Machine-learning estimates for possibly hypothetical materials.

We ran ML-r²SCAN on the a-SiO₂/a-HfO₂ heterostructure with a ternary oxide interlayer of 75 cation% Rb and 25 cation% In (remark: a learned potential made the glass; this method failed a lab check; the HfO2 is largely crystalline) and found that its threshold shift is -1.706 V. We ran ML-LDA on LuMgScHfO6 (space group P21) and found that its bulk modulus is 183 GPa. We ran ML-HSE06 on Hf on In's site in Ag2ScInO4 (space group P-3m1) (remark: further charges may be stable) and found that its transition level above valence band (+1/0) is 2.13 eV. When an InₓGa₁₋ₓAs (x = 0.25)/AlP heterostructure grown on InAs(001) is calculated with ML-HSE06 with spin–orbit coupling (remark: this method failed a lab check), the hole barrier from the first layer into the second is 0.63 eV. We ran an ML model of a dielectric-dependent hybrid with spin–orbit coupling on a β-(InₓGa₁₋ₓ)₂O₃ (x = 0.125)/β-(AlₓGa₁₋ₓ)₂O₃ (x = 0.625) heterostructure grown on β-In₀.₂₅Ga₁.₇₅O₃(010) (remark: this method failed a lab check) and found that its electron barrier from the first layer into the second is 1.40 eV. We ran ML-HSE06 with spin–orbit coupling on an InₓGa₁₋ₓAs (x = 0.3125)/Al₀.₆₈₇₅Ga₀.₃₁₂₅As₀.₆₂₅Sb₀.₃₇₅ heterostructure grown on In₀.₃₇₅Al₀.₆₂₅As(001) (remark: this method failed a lab check) and found that its hole barrier from the first layer into the second is -0.03 eV. When P63/mmc Zr2N2S(0001) on Cmce BaB2Se6(001) is calculated with ML-r2SCAN+rVV10 with HSE06 band edges, the valence offset (film less substrate) is 0.31 eV. When amorphous Sn61Ge25Mo14 oxide is calculated with ML-r2SCAN with HSE06's shift (remark: a learned potential made the glass; this method failed a lab check), the predicted Tauc gap is 3.19 eV. When hexagonal Zr₂SiC (space group P6₃/mmc, No. 194) is calculated with ML-r²SCAN, the predicted band gap is 0.00 eV. We ran ML-r²SCAN on Sr3Mg4Ge4 (space group Immm) and found that its phonon-limited resistivity at 300 K is 80 μΩ cm. We ran ML-r2SCAN on a learned potential's paths on diffusion of interstitial fluorine in tetragonal AgBiF₄ (space group P4/mmm, No. 123) (ion charge: -1, path: the easiest) and found that its migration barrier is 0.31 eV. When a neutral Rh vacancy in Cr3Rh7 (space group C2/m) (Rh-rich) is calculated with ML-r²SCAN, the formation energy is 2.11 eV. When crystalline Re in contact with a-HfO₂, with 4.5 interfacial O atoms per nm² is calculated with ML-r²SCAN (remark: a learned potential made the glass; this method failed a lab check), the effective work function is 4.57 eV. When orthorhombic La₃TaO₇ (space group I2₁2₁2₁, No. 24) is calculated with ML-r2SCANh, the static dielectric constant is 24.6. We ran ML-r²SCAN on HfRh₃/ZnS(001) and found that its interface energy is 0.43 J/m². We ran an ML model of a dielectric-dependent hybrid with spin–orbit coupling on a PbTiO₃/BiGaₓIn₁₋ₓO₃ (x = 0.5) heterostructure grown on K₀.₅Na₀.₅NbO₃(001) (remark: this method failed a lab check) and found that its electron barrier from the first layer into the second is 0.90 eV. We ran ML-r2SCAN+rVV10 on Vac_Ni⁰ in tetragonal Ni₃PTe₄ (space group I4̄2m, No. 121) (Ni-rich) and found that its formation energy is 0.42 eV. When P3221 SiO2(01-11) on P-3m1 Ba5Nb4O15(0001) is calculated with ML-r2SCAN+rVV10 (remark: this method failed a lab check), the work of separation is 0.68 J/m². When orthorhombic CaLa₅B₆ (space group Immm, No. 71) is calculated with ML-r²SCAN, the plasma frequency is 2.60 eV. When W_Mg in orthorhombic LiBiMgO₄ (space group Imma, No. 74) is calculated with ML-r2SCAN with HSE06 band edges (remark: further charges may be stable), the transition level above valence band (0/-1) is 2.84 eV. We ran ML-r2SCAN+rVV10 on amorphous Ga₀.₉₅Sn₀.₀₅O₁.₅₂₅ (remark: a learned potential made the glass) and found that its formation energy is -1.98 eV/atom. When monoclinic FrCs₃KFe₂P₇ (space group C2/c, No. 15) is calculated with ML-r2SCAN+rVV10, the bulk modulus is 21.7 GPa. When the cubic ScPdAgGa (311) surface (space group F4̄3m, No. 216) is calculated with ML-r²SCAN, the work function is 3.82 eV. When Fm-3m MgS(100) on P212121 BeO2H2(001) is calculated with ML-r2SCAN+rVV10 (remark: this method failed a lab check), the work of separation is 0.70 J/m².